compound, space group, theory, estimated band gap [eV]
ZrMoTe2S2, Pm, ML-DFT-HSE06, 0.1
K2Ag2US4, C2/m, ML-DFT-HSE06, 2.1
triclinic Fr12(PO5)(PO4)3, P1, an ML model of an optimally tuned hybrid with spin-orbit coupling, 5.9
monoclinic Na4AlIn3SiO10, C2/m, ML-DFT-HSE06, 4.1